Estimated by a model fitted to DFT

Crystal & Functional & Remark & Result \\
\hline
I-43d Y2C3(110) on P63/mmc Ru(0001) & ML-r2SCAN+rVV10 & - & work of separation (WoS) 2.81 J/m^2 \\
NaN$_3$ (01$\bar{1}$2) [R$\bar{3}$m]/CaSb$_2$O$_6$ (10$\bar{1}$2) [P$\bar{3}$1m] stack & ML-r2SCAN+rVV10 & - & work of separation (WoS) 0.74 J/m^2 \\
Y$_5$Si$_3$ (0001) [P6$_3$/mcm]/CdSe (10$\bar{1}$0) [P6$_3$mc] stack & ML-r2SCAN+rVV10 & this method failed a lab check: work of separation & work of separation (WoS) 1.9 J/m^2 \\
Ca (110) [Fm$\bar{3}$m]/CaF$_2$ (110) [Fm$\bar{3}$m] stack & ML-r2SCAN+rVV10 & this method failed a lab check: work of separation & work of separation (WoS) 1.27 J/m^2 \\
MgAu (111) [Pm$\bar{3}$m]/CuAlSe$_2$ (110) [I$\bar{4}$2d] stack & ML-r2SCAN+rVV10 & this method failed a lab check: work of separation & work of separation (WoS) 0.98 J/m^2 \\
Co$_2$MnSi (111) [Fm$\bar{3}$m]/SiTe$_2$ (0001) [P$\bar{3}$m1] stack & ML-r2SCAN+rVV10 & - & work of separation (WoS) 2.88 J/m^2 \\
MoP (0001) [P$\bar{6}$m2]/KErTe$_2$ (0001) [R$\bar{3}$m] stack & ML-r2SCAN+rVV10 & this method failed a lab check: work of separation & work of separation (WoS) 0.54 J/m^2 \\
LiTaO$_3$ (10$\bar{1}$0)/Mo (110) interface & ML-r2SCAN+rVV10 & this method failed a lab check: a work of adhesion's change between two substrates & interfacial cleavage energy 1.74 J/m^2 \\
W$_2$C (010) [Pbcn]/Rh (111) [Fm$\bar{3}$m] stack & ML-r2SCAN+rVV10 & - & work of separation (WoS) 5.43 J/m^2 \\
TiSi$_2$ (001) [Cmcm]/Bi$_2$O$_2$Se (112) [I4/mmm] stack & ML-r2SCAN+rVV10 & this method failed a lab check: work of separation & work of separation (WoS) 1.09 J/m^2 \\
Ni$_3$Sn$_4$ (001) [C2/m]/HfN (100) [Fm$\bar{3}$m] stack & ML-r2SCAN+rVV10 & - & work of separation (WoS) 2.06 J/m^2 \\
Ti (10$\bar{1}$1) [P6$_3$/mmc]/Ti$_3$Al (20$\bar{2}$1) [P6$_3$/mmc] stack & ML-r2SCAN+rVV10 & - & work of separation (WoS) 4.65 J/m^2 \\
Ta$_2$Se$_3$ (10$\bar{1}$) [P2$_1$/m]/CsCl (110) [Pm$\bar{3}$m] stack & ML-r2SCAN+rVV10 & this method failed a lab check: work of separation & work of separation (WoS) 0.39 J/m^2 \\
Al$_5$C$_3$N (0001) [P6$_3$/mmc]/CaS (100) [Fm$\bar{3}$m] stack & ML-r2SCAN+rVV10 & - & work of separation (WoS) 0.58 J/m^2 \\
CoSn (0001) [P6/mmm]/Er (0001) [P6$_3$/mmc] stack & ML-r2SCAN+rVV10 & - & work of separation (WoS) 3.71 J/m^2 \\
PdCu$_3$ (110) [Pm$\bar{3}$m]/Nb$_3$Si (110) [P4$_2$/n] stack & ML-r2SCAN+rVV10 & - & work of separation (WoS) 4.31 J/m^2 \\
ZrS (001) [P4/nmm]/TaB (001) [Cmcm] stack & ML-r2SCAN+rVV10 & - & work of separation (WoS) 2.05 J/m^2 \\
Fm-3m PbSe(110) on Fm-3m Mg2Si(110) & ML-r2SCAN+rVV10 & - & work of separation (WoS) 1.21 J/m^2 \\
Mo-terminated Mo$_3$Si (110)/Li (110) interface & ML-r2SCAN+rVV10 & this method has passed no lab check, and failed one on pairs that react & interfacial cleavage energy 2.39 J/m^2 \\
AlAs (111)B [F$\bar{4}$3m]/Si (111) [Fd$\bar{3}$m] stack & ML-r2SCAN+rVV10 & - & work of separation (WoS) 2.13 J/m^2 \\
corundum-type Ga$_2$O$_3$ (11$\bar{2}$0)/TiAl (101) interface & ML-r2SCAN+rVV10 & this method failed a lab check: a work of adhesion's change between two substrates & interfacial cleavage energy 2.62 J/m^2 \\
Fm-3m Pd(111) on Pnma YCuS2(100) & ML-r2SCAN+rVV10 & this method failed a lab check: work of separation & work of separation (WoS) 1.9 J/m^2 \\
Pt$_3$Ge$_2$ (101) [Pnma]/BaTiF$_6$ (10$\bar{1}$0) [R$\bar{3}$m] stack & ML-r2SCAN+rVV10 & this method failed a lab check: work of separation & work of separation (WoS) 0.29 J/m^2 \\
Pd(111) on Ta-ended Ta2B(001) (CuAl2 structure) & ML-r2SCAN+rVV10 & this method has passed no lab check, and failed one on pairs that react & interfacial cleavage energy 5.44 J/m^2 \\
PbTiO$_3$ (100) [P4mm]/BaMg$_2$Bi$_2$ (0001) [P$\bar{3}$m1] stack & ML-r2SCAN+rVV10 & - & work of separation (WoS) 1.34 J/m^2 \\
SiTe$_2$ (0001) [P$\bar{3}$m1]/ScAlN$_2$ (010) [Pmc2$_1$] [wurtzite (10-10)] stack & ML-r2SCAN+rVV10 & this method failed a lab check: work of separation & work of separation (WoS) 0.96 J/m^2 \\
K$_3$P (0001) [P6$_3$/mmc]/Zn$_2$PN$_3$ (100) [Cmc2$_1$] stack & ML-r2SCAN+rVV10 & - & work of separation (WoS) 0.56 J/m^2 \\
K (100) [Im$\bar{3}$m]/MoGe$_2$ (101) [Pnma] stack & ML-r2SCAN+rVV10 & - & work of separation (WoS) 1.25 J/m^2 \\
Hf (10$\bar{1}$1) [P6$_3$/mmc]/Ru (0001) [P6$_3$/mmc] stack & ML-r2SCAN+rVV10 & - & work of separation (WoS) 5.1 J/m^2 \\
P6/mmm ThIr5(10-10) on P63/mmc TiSe(10-10) & ML-r2SCAN+rVV10 & - & work of separation (WoS) 3.05 J/m^2 \\
P3121 BeF2(10-10) on C2/c ZnSiO3(100) & ML-r2SCAN+rVV10 & - & work of separation (WoS) 0.88 J/m^2 \\
YbIn (110) [Pm$\bar{3}$m]/ThIr$_5$ (10$\bar{1}$0) [P6/mmm] stack & ML-r2SCAN+rVV10 & - & work of separation (WoS) 3.59 J/m^2 \\